{"compound": "SmSI (0001) (R-3m) on TeO3 (11-20) (R-3c), lattice match 2", "method": "ML-r2SCAN+rVV10", "remark": "this method failed a lab check", "W_sep [J/m^2]": 0.32}
{"compound": "TiRe (100) (Pm-3m) on PtSe2 (0001) (P-3m1)", "method": "ML-r2SCAN+rVV10", "remark": "this method failed a lab check", "W_sep [J/m^2]": 2.91}
{"compound": "AlP (100) (F-43m) on CuAu (110) (P4/mmm)", "method": "ML-r2SCAN+rVV10", "remark": "this method failed a lab check", "W_sep [J/m^2]": 2.23}
{"compound": "Fm-3m RbH(110) on I41/amd ZrSiO4(100)", "method": "ML-r2SCAN+rVV10", "remark": "this method failed a lab check", "W_sep [J/m^2]": 1.05}
{"compound": "FeNi3 (111) (Pm-3m) on B6O (10-11) (R-3m)", "method": "ML-r2SCAN+rVV10", "remark": "this method failed a lab check", "W_sep [J/m^2]": 3.71}
{"compound": "Ta2N (0001) (P-31m) on La (100) (Fm-3m)", "method": "ML-r2SCAN+rVV10", "remark": "this method failed a lab check", "W_sep [J/m^2]": 2.92}
{"compound": "Ca4Bi2O (001) (I4/mmm) on Ba2OTe (001) (P4/nmm)", "method": "ML-r2SCAN+rVV10", "remark": "this method failed a lab check", "W_sep [J/m^2]": 0.53}
{"compound": "GaN (0001)B (P63mc) on SrO (100) (Fm-3m)", "method": "ML-r2SCAN+rVV10", "remark": "this method failed a lab check", "W_sep [J/m^2]": 1.64}
{"compound": "AgCu2PS4 (110) (Pmn21) on K3As (10-10) (P63/mmc)", "method": "ML-r2SCAN+rVV10", "remark": "this method failed a lab check", "W_sep [J/m^2]": 0.66}
{"compound": "Cmcm CaSO4(010) on P63mc CdS(0001)A", "method": "ML-r2SCAN+rVV10", "remark": "this method failed a lab check", "W_sep [J/m^2]": 0.43}
{"compound": "AlP (100) (F-43m) on PbTiO3 (100) (P4mm)", "method": "ML-r2SCAN+rVV10", "remark": "this method failed a lab check", "W_sep [J/m^2]": 1.89}
{"compound": "P6/mmm NbB2(0001) on I4/mcm Cr5B3(112)", "method": "ML-r2SCAN+rVV10", "remark": "this method failed a lab check", "W_sep [J/m^2]": 6.07}